compound & symmetry & system & theory & remark & result \\
\hline
amorphous Al$_2$O$_3$ covered by crystalline Pt$_3$Ru & - & - & ML-r2SCAN meta-GGA & a learned potential made the glass & rigid work of separation 1.27 J m⁻² \\
film of Fm$\bar{3}$m HgF$_2$(110) on Imma SiB$_3$(110) & - & - & ML-r²SCAN+rVV10 & this method failed a lab check & work of separation 3.71 J m⁻² \\
CaSi$_3$Bi$_4$O$_{13}$ & P4mm & - & ML-r2SCAN meta-GGA & without LO-TO splitting & ω$_{max}$(Γ) 1021 1/cm \\
R-3c InF3(0001) on Fm-3m GeTe(111) & - & - & ML-r²SCAN+rVV10 with HSE06 band edges & - & barrier height for holes going from InF$_3$ to GeTe -5.97 eV \\
La$_3$AgAu$_2$ & P4/mmm & - & ML-r2SCAN meta-GGA & - & Drude plasma energy ħΩ_p 4.88 eV \\
junction between In$_{0.125}$Al$_{0.8125}$Ga$_{0.0625}$As and Al$_{0.6875}$Ga$_{0.3125}$As$_{0.6875}$P$_{0.3125}$ on a (001) GaAs substrate & - & - & ML-HSE06 + spin-orbit coupling & this method failed a lab check & barrier height for electrons going from In$_{0.125}$Al$_{0.8125}$Ga$_{0.0625}$As to Al$_{0.6875}$Ga$_{0.3125}$As$_{0.6875}$P$_{0.3125}$ -0.05 eV \\
Ru$_7$Mg$_2$ & C2/m & - & ML-r2SCAN meta-GGA & - & bulk modulus B$_0$ 205 GPa \\
Mg3Cu2Al7 & R-3m & - & ML-r2SCAN meta-GGA & - & estimated electronic band gap 0.00 eV \\
glassy Y$_{0.54}$La$_{0.46}$O$_{0.704}$N$_{0.531}$ & - & - & ML-r²SCAN with HSE06's shift & a learned potential made the glass; this method failed a lab check & estimated Tauc optical gap 2.82 eV \\
CaGeN2 & P212121 & - & ML-r2SCAN meta-GGA & - & ε$_s$ 14.5 \\
melt-quenched amorphous Mo$_{55}$Nb$_{31}$Ti$_{14}$ & - & - & ML-r2SCAN meta-GGA & a learned potential made the glass; the modulus is about 15% above a fully relaxed glass's & Young's modulus E 126 GPa \\
LiV$_2$Ga$_4$CuN$_8$ & P$\bar{1}$ & T = 300 K & ML-r2SCAN meta-GGA & - & isotopically pure lattice thermal conductivity 18.8 W m-1 K-1 \\